Note: every value here is a machine-learned estimate of the named method's result; none was calculated or measured. Some random noise has been added.

Turning to Cu(111) bonded to Si-ended W5Si3-type W5Si3(110) with Cl at 12.7 atoms per nm² in between (remark: this method has passed no lab check, and failed one on pairs that react), the ML-r2SCAN+rVV10 relaxed work of adhesion amounts to 1.9 J/m².
We report the ML-r2SCAN+rVV10 work of adhesion (energy per area to part the interface into relaxed surfaces, leaving the impurity where the energy is lower) for the interface between Pt(111) and Al2O3(0001) (corundum structure) containing a sheet density of 8.9e14 F atoms per cm² (remark: this method failed a lab check: a work of adhesion's change between two substrates) as 2.19 J/m².
The table lists the ML-r2SCAN+rVV10 relaxed separation work (lower of the values for leaving the impurity on the film or on the substrate) for the In(101)/aluminium diboride-type ScB2(10-11) stack with a sheet density of 9.6e14 H atoms per cm² between the layers (remark: this method has passed no lab check, and failed one on pairs that react) as about 0.3 J/m2.
The table lists the ML-r2SCAN interfacial work of separation for the Co(0001)/TiO2-ended cubic perovskite-type SrTiO3(001) interface after the addition of 5.3e14 Si atoms per square centimetre (remark: not checked against measurements) as about 1.31 J/m2.
Density functional theory with ML-r2SCAN+rVV10 puts the relaxed work of separation (impurity left on the energetically preferred surface) for Pd(111)/spinel-type MgAl2O4(001) with F at 0.76 monolayer coverage between film and substrate (remark: this method failed a lab check: a work of adhesion's change between two substrates) at about 1.0 J/m².
In ML-r2SCAN+rVV10, the relaxed separation energy per unit area associated with an interface holding F at 1.50 monolayer coverage between Sb(0001) and Sc2O3(110) (bixbyite structure) (remark: this method failed a lab check: a work of adhesion's change between two substrates) is 1.2 J/m².
For the Sb(0001)/Ta-ended ε-Fe2N-type Ta2N(0001) interface with an amount of C equivalent to 0.67 ML (remark: this method has passed no lab check, and failed one on pairs that react), the relaxed work of adhesion expected from ML-r2SCAN+rVV10 is 1.8 J/m2.
With the ML-r2SCAN functional, the relaxed work of separation (cost per unit area of detaching the film, with the impurity on the more favourable face) for Rh(111)/Ni2B(101) (CuAl2 structure) with an amount of Cl equivalent to 0.85 ML between film and substrate (remark: not checked against measurements) works out to about 1.7 J/m².
